Estimated by a model fitted to DFT

## bixbyite In2O3, single Cu interstitial and Be on the In sublattice side by side
ML-estimated HSE06 results
remark: shallow levels aren't counted
thermodynamic charge transition level (+1/0) from the valence band: 2.11 eV

## θ-Al2O3 (C2/m), complex of a copper interstitial and an oxygen atom at an interstitial site
surrogate HSE06 results
remark: shallow levels aren't counted
transition level above valence band (0/-1): 3.58 eV